{"compound": "amorphous Si53Zr47 oxide", "method": "ML-r2SCAN with HSE06's shift", "remark": "a learned potential made the glass; this method failed a lab check", "predicted Tauc band gap [eV]": 5.6}
{"compound": "melt-quenched amorphous B2O3–SiO2–Ta2O5 (37.2 mol% B2O3, 45 mol% SiO2, 17.8 mol% Ta2O5)", "method": "ML-r2SCAN with HSE06's shift", "remark": "a learned potential made the glass; this method failed a lab check", "predicted Tauc band gap [eV]": 5.4}
{"compound": "amorphous Te73Hf20W7 oxide", "method": "ML-r2SCAN with HSE06's shift", "remark": "a learned potential made the glass; this method failed a lab check", "predicted Tauc band gap [eV]": 3.7}
{"compound": "melt-quenched amorphous P2O5–HfO2 (55 mol% P2O5, 45 mol% HfO2)", "method": "ML-r2SCAN with HSE06's shift", "remark": "a learned potential made the glass; this method failed a lab check", "predicted Tauc band gap [eV]": 6.6}
{"compound": "amorphous Hf86Zr7Y7 oxide", "method": "ML-r2SCAN with HSE06's shift", "remark": "a learned potential made the glass; this method failed a lab check", "predicted Tauc band gap [eV]": 5.4}
{"compound": "melt-quenched amorphous Zn10As27Sb21Te42 (at.%)", "method": "ML-r2SCAN with HSE06's shift", "remark": "a learned potential made the glass; this method failed a lab check", "predicted Tauc band gap [eV]": 0.7}
{"compound": "melt-quenched amorphous HfO2–La2O3–Y2O3 (89.5 mol% HfO2, 5.5 mol% La2O3, 5 mol% Y2O3)", "method": "ML-r2SCAN with HSE06's shift", "remark": "a learned potential made the glass; this method failed a lab check", "predicted Tauc band gap [eV]": 5.5}
{"compound": "amorphous Si66Zn30B4 oxynitride with 45% N", "method": "ML-r2SCAN with HSE06's shift", "remark": "a learned potential made the glass; this method failed a lab check", "predicted Tauc band gap [eV]": 4.2}
{"compound": "melt-quenched amorphous HfO2–Ta2O5–SiO2 (74.9 mol% HfO2, 11.7 mol% Ta2O5, 13.4 mol% SiO2)", "method": "ML-r2SCAN with HSE06's shift", "remark": "a learned potential made the glass; this method failed a lab check", "predicted Tauc band gap [eV]": 5.1}
{"compound": "amorphous Hf54Ta39Al7 oxide", "method": "ML-r2SCAN with HSE06's shift", "remark": "a learned potential made the glass; this method failed a lab check", "predicted Tauc band gap [eV]": 4.9}
{"compound": "a-Ta44Al39Sb17 (at.%)", "method": "ML-r2SCAN with HSE06's shift", "remark": "a learned potential made the glass; this method failed a lab check", "predicted Tauc band gap [eV]": 2.5}
{"compound": "amorphous Ti65Ni19Ge8Al8 oxide", "method": "ML-r2SCAN with HSE06's shift", "remark": "a learned potential made the glass; this method failed a lab check", "predicted Tauc band gap [eV]": 4.0}
{"compound": "melt-quenched amorphous La2O3–Nb2O5–TiO2 (39.5 mol% La2O3, 21.8 mol% Nb2O5, 38.7 mol% TiO2)", "method": "ML-r2SCAN with HSE06's shift", "remark": "a learned potential made the glass; this method failed a lab check", "predicted Tauc band gap [eV]": 4.6}
{"compound": "melt-quenched amorphous HfO2–TiO2–MgO (44 mol% HfO2, 40 mol% TiO2, 16 mol% MgO)", "method": "ML-r2SCAN with HSE06's shift", "remark": "a learned potential made the glass; this method failed a lab check", "predicted Tauc band gap [eV]": 4.3}
{"compound": "amorphous Al56Na44 oxide", "method": "ML-r2SCAN with HSE06's shift", "remark": "a learned potential made the glass; this method failed a lab check", "predicted Tauc band gap [eV]": 4.8}
{"compound": "amorphous As23Ge24Se47Ga6", "method": "ML-r2SCAN with HSE06's shift", "remark": "a learned potential made the glass; this method failed a lab check", "predicted Tauc band gap [eV]": 1.2}